ML-r²SCAN shifted to the HSE06 gap gives PbSnW₂O₈ in C2 a predicted onset–gap separation (E_onset − E_gap) of 0.170 eV. ML-r²SCAN+rVV10 shifted to the HSE06 gap predicts that Ag₃VSe₄ in P4̄3m has a predicted onset–gap separation (E_onset − E_gap) of 0.424 eV. ML-r²SCAN+rVV10 shifted to the HSE06 gap gives NaZrAgI3F3 in Pmc21 a predicted onset–gap separation (E_onset − E_gap) of 0.214 eV. ML-r²SCAN+rVV10 shifted to the HSE06 gap gives C₁₆H₂₈Cl₂N₄NiO₈ in P1̄ a predicted onset–gap separation (E_onset − E_gap) of 0.539 eV. ML-r²SCAN+rVV10 shifted to the HSE06 gap gives K₂La₂SiGeSe₈ in P2₁/c a predicted onset–gap separation (E_onset − E_gap) of 0.253 eV. ML-r²SCAN shifted to the HSE06 gap gives Ca2BrHgF8 in Cm a predicted onset–gap separation (E_onset − E_gap) of 0.107 eV. ML-r²SCAN shifted to the HSE06 gap gives RbCrRh₂S₅ in Cmcm a predicted onset–gap separation (E_onset − E_gap) of 0.138 eV. ML-r²SCAN shifted to the HSE06 gap + SOC predicts that Cd₃Te₂Br₂ in P4₂/nmc has a predicted onset–gap separation (E_onset − E_gap) of 0.118 eV. ML-r²SCAN shifted to the HSE06 gap predicts that Ca₄Al₃Ge₃O₁₂Br in P4̄3n has a predicted onset–gap separation (E_onset − E_gap) of 0.049 eV. ML-r²SCAN+rVV10 shifted to the HSE06 gap predicts that Cs2Sc2TiTe6 in C2/m has a predicted onset–gap separation (E_onset − E_gap) of 0.248 eV. ML-r²SCAN+rVV10 shifted to the HSE06 gap gives Rb₂InAgCl₆ in Fm3̄m a predicted onset–gap separation (E_onset − E_gap) of 0.929 eV. ML-r²SCAN shifted to the HSE06 gap gives BaV₂B₄O₁₂ in C2/c a predicted onset–gap separation (E_onset − E_gap) of 0.096 eV. ML-r²SCAN+rVV10 shifted to the HSE06 gap predicts that Sr₃PbI₈ in C222 has a predicted onset–gap separation (E_onset − E_gap) of 0.148 eV. ML-r²SCAN+U shifted to the HSE06 gap predicts that ZnMn₂PaO₆ in P1 has a predicted onset–gap separation (E_onset − E_gap) of 0.128 eV. ML-r²SCAN shifted to the HSE06 gap predicts that Be₅(PO₄)₃F in P6₃/m has a predicted onset–gap separation (E_onset − E_gap) of 0.841 eV. ML-r²SCAN shifted to the HSE06 gap predicts that Na3LaSb2O6 in P-3m1 has a predicted onset–gap separation (E_onset − E_gap) of 0.317 eV.